Estimated by a model fitted to DFT

ordered Hf₀.₅Zr₀.₅O₂ in #7, Ti atom occupying a Hf lattice site neighboring a P atom occupying an O lattice site, compositionally ordered alloy | ML-HSE (remark: shallow levels aren't counted) | (3+/+) level's depth below the conduction band minimum: 2.87 eV
tetragonal rutile SnO₂, Cu at an interstitial site neighboring a N atom occupying an O lattice site | surrogate HSE | binding energy ((N_O-Cuᵢ)⁺ formed from N_O⁰ + Cuᵢ⁺, isolated defects minus complex): 0.71 eV
2H-MoS2 in P63/mmc, O on S's site next to interstitial K | estimated HSE | binding energy ((O_S-Kᵢ)⁺ formed from O_S⁰ + Kᵢ⁺, isolated defects minus complex): 0.18 eV
corundum (Al₂O₃), Zn atom occupying an Al lattice site neighboring antisite O on the Al sublattice | ML-estimated HSE | binding energy (neutral pair from neutral constituents, isolated defects minus complex): 2.99 eV
3C-SiC in F-43m, B on Si's site next to interstitial Cl | estimated HSE | binding energy ((B_Si-Clᵢ)⁺ formed from B_Si⁰ + Clᵢ⁺, isolated defects minus complex): 1.74 eV
β-Ga₂O₃ in #12, K at an interstitial site neighboring an As atom occupying an O lattice site | ML-predicted HSE | binding energy ((As_O-Kᵢ)²⁺ formed from As_O⁺ + Kᵢ⁺, isolated defects minus complex): -0.1 eV
monoclinic ZrO₂, Be at an interstitial site neighboring a Cl atom occupying an O lattice site | ML-estimated HSE | binding energy ((Cl_O-Beᵢ)²⁻ formed from Cl_O⁻ + Beᵢ⁻, isolated defects minus complex): 0.55 eV
diamond (C), F at an interstitial site neighboring substitutional Mn | ML-HSE (remark: shallow levels aren't counted) | (2+/+) level's depth below the conduction band minimum: 4.86 eV
quartz (SiO₂) in #154, Na at an interstitial site neighboring a Lu atom occupying a Si lattice site | ML-HSE (remark: shallow levels aren't counted) | (0/2−) level's depth below the conduction band minimum: 0.39 eV
ferroelectric orthorhombic HfO₂, Ni at an interstitial site neighboring a vacant O site | surrogate HSE | binding energy ((Va_O-Niᵢ)⁴⁻ formed from Va_O²⁻ + Niᵢ²⁻, isolated defects minus complex): 1.09 eV
wurtzite AlN in P63mc, C on N's site next to La on Al's site | ML-estimated HSE (remark: shallow levels aren't counted) | (+/0) level's depth below the conduction band minimum: 4.64 eV
bixbyite Sc₂O₃ in #206, interstitial Mo diffusion, charge state +2 | ML-r²SCAN | migration barrier: 2.18 eV
La2O3 in P-3m1, Cl migration by the interstitial mechanism, hexagonal, charge +1 | ML-predicted r²SCAN | migration barrier: 1.11 eV
zinc blende ZnTe in #216, S–vacancy pair moving on the Te sublattice, charge state 0 | estimated r²SCAN | migration barrier: 1.93 eV
rutile TiO2 in P42/mnm, Be on Ti's site next to interstitial Be | estimated HSE | binding energy (E_F at midgap, isolated defects minus complex): 0.84 eV
hexagonal BN in #194, interstitial Cr diffusion, charge state 0 | ML-HSE | migration barrier: 0.29 eV